ML-r²SCAN predicts that MnCr$_{2}$Se$_{4}$(4 0 -1) surface [#12] (from the bulk band edges) has an E$_{vac}$ − E$_{VBM}$ of 5.38 eV. ML-r²SCAN gives Rb9In4As7 [Cmce] (at 300 K) a phonon thermal conductivity of the isotopically pure crystal of 0.40 W/(m·K). ML-r2SCAN+rVV10 gives RhAu$_{3}$Sb$_{2}$(0 4 1) surface [#55] a surface formation energy of 0.89 J/m2. ML-r²SCAN gives AgSc(SeO4)2 [C2/m] a shear modulus of 20.1 GPa. ML-r2SCAN+rVV10 predicts that monolayer molybdenum diselenide contacted by nickel (111) has an unrelaxed work of separation W$_{sep}$ of 1.24 J/m2. ML-r²SCAN gives C$_{14}$H$_{14}$N$_{2}$S$_{3}$ [#2] (temperature: 300) a Tr(κ$_{L}$)/3 of the isotopically pure material at 300 K (BTE, r2SCAN functional) of 1.37 W/(m·K). ML-r2SCAN+rVV10 gives trigonal lanthanum oxide (01-11) on a cubic cesium hydride (100) substrate (remark: this method failed a lab check) a W$_{sep}$ of 0.43 J/m2. ML-r²SCAN gives Ca$_{2}$Ni$_{6}$P$_{3}$ [#189] a predicted energy band gap of 0.00 eV.